Surrogate-model predictions

estimated r2SCAN+rVV10 predicts that the In(001)/TbVO₄(110) interface (remark: this method failed a lab check: work of separation) has an interfacial work of separation of 0.6 J/m².
estimated r2SCAN+rVV10 gives the cubic HfO₂(111)/Li₃P(0001) interface an interfacial work of separation of 0.77 J/m².